A fitted model's guesses for possibly hypothetical materials (not calculations)

We ran ML-r2SCAN+rVV10 with HSE06 band edges on Cmcm YGe3(010) on a P6_3/mmc K3As(0001) substrate, lattice match 2 (remark: this method failed a lab check) and found that its electron barrier is 0.07 eV.
When Fd-3m Ti2C(110) on an I-42m Zr3GeO8(103) substrate is calculated with ML-r2SCAN+rVV10 with HSE06 band edges (remark: this method failed a lab check), the electron barrier is 1.32 eV.
When Pnma Ru2Si(010) on a R-3m RbHoSe2(10-14) substrate is calculated with ML-r2SCAN+rVV10 with HSE06 band edges (remark: this method failed a lab check; 4f levels left out), the electron barrier is 0.90 eV.
We ran ML-r2SCAN+rVV10 with HSE06 band edges on Fm-3m HfN(100) on a P4_2/nmc HfO2(100) substrate (remark: this method failed a lab check) and found that its electron barrier is 1.26 eV.
When P42/mnm MoO2(101) on P42/mnm SnO2(100) is calculated with ML-r2SCAN+rVV10 with HSE06 band edges (remark: this method failed a lab check), the electron barrier is -0.37 eV.
We ran ML-r2SCAN+rVV10 with HSE06 band edges on Fm-3m LaSb(100) on a Pc Ag2ZnSiS4(010) substrate (remark: this method failed a lab check) and found that its electron barrier is 1.04 eV.
When C2/m NbAs2(20-1) on C2/c SrGeO3(10-1) is calculated with ML-r2SCAN+rVV10 with HSE06 band edges (remark: this method failed a lab check), the electron barrier is 1.20 eV.
We ran ML-r2SCAN+rVV10 with HSE06 band edges on Fm-3m YB12(110) on a Pnnm FeP2(101) substrate (remark: this method failed a lab check) and found that its electron barrier is 0.65 eV.
We ran ML-r2SCAN+rVV10 with HSE06 band edges on Pm-3m PrCd(100) on an I4/mmm PtF4(001) substrate (remark: this method failed a lab check; 4f levels left out) and found that its electron barrier is 0.77 eV.
When P6_222 NbSi2(0001) on a Pmc2_1 AlGaN2(010) [wurtzite (10-10)] substrate, lattice match 2 is calculated with ML-r2SCAN+rVV10 with HSE06 band edges (remark: this method failed a lab check), the electron barrier is 1.73 eV.
When Fm-3m ThGe(100) on C2/m As2Te3(001) is calculated with ML-r2SCAN+rVV10 with HSE06 band edges (remark: this method failed a lab check), the electron barrier is 0.24 eV.
When Pnma NiGe(101) on a P-3m1 Ag2BaS2(0001) substrate is calculated with ML-r2SCAN+rVV10 with HSE06 band edges (remark: this method failed a lab check), the electron barrier is 0.61 eV.
We ran ML-r2SCAN+rVV10 with HSE06 band edges on I4/mmm SrGa4(112) on an I-42d ZnSnSb2(100) substrate (remark: this method failed a lab check) and found that its electron barrier is 0.34 eV.
We ran ML-r2SCAN+rVV10 with HSE06 band edges on Fddd TiSi2(010) on a P-3m1 CaMg2N2(0001) substrate (remark: this method failed a lab check) and found that its electron barrier is 1.83 eV.
When P-6m2 TaN(11-20) on a Cmcm AgCuS(100) substrate is calculated with ML-r2SCAN+rVV10 with HSE06 band edges (remark: this method failed a lab check), the electron barrier is 0.55 eV.
When Im-3m Mo(100) on a R-3m B(01-12) substrate is calculated with ML-r2SCAN+rVV10 with HSE06 band edges (remark: this method failed a lab check), the electron barrier is 1.26 eV.
We ran ML-r2SCAN+rVV10 with HSE06 band edges on Fm-3m Au(111) on an Immm Ba2NiO3(001) substrate (remark: this method failed a lab check) and found that its electron barrier is 1.61 eV.
When Fm-3m InTe(100) on a Fm-3m Li3Sb(100) substrate is calculated with ML-r2SCAN+rVV10 with HSE06 band edges (remark: this method failed a lab check), the electron barrier is 1.17 eV.
We ran ML-r2SCAN+rVV10 with HSE06 band edges on P6/mmm LaCu2(10-11) on a Pnnm In4Te3(010) substrate (remark: this method failed a lab check) and found that its electron barrier is 0.05 eV.
When Fm-3m HoS(100) on an Ia-3d Y3Al5O12(100) substrate is calculated with ML-r2SCAN+rVV10 with HSE06 band edges (remark: this method failed a lab check; 4f levels left out), the electron barrier is 1.08 eV.
We ran ML-r2SCAN+rVV10 with HSE06 band edges on I4/mmm In(101) on Pnnm CaCl2(010), fit 3 (remark: this method failed a lab check) and found that its electron barrier is 2.74 eV.
When P6_3/mmc ScTe(10-10) on a Fm-3m CaO(100) substrate is calculated with ML-r2SCAN+rVV10 with HSE06 band edges (remark: this method failed a lab check), the electron barrier is 3.39 eV.
When R-3m Sb(0001) on Fdd2 Au2O3(010) is calculated with ML-r2SCAN+rVV10 with HSE06 band edges (remark: this method failed a lab check), the electron barrier is 1.09 eV.
When Pnma IrGe(011) on a P-62m SrP(10-10) substrate is calculated with ML-r2SCAN+rVV10 with HSE06 band edges (remark: this method failed a lab check), the electron barrier is 0.52 eV.